# Machine-learning estimates

[ML-r²SCAN+rVV10] KNaTa2O6 (R3): formation energy = -2.9 eV/atom
[ML-r2SCAN] Ca3YFe6Si11 (Cmcm): formation energy = -0.4 eV/atom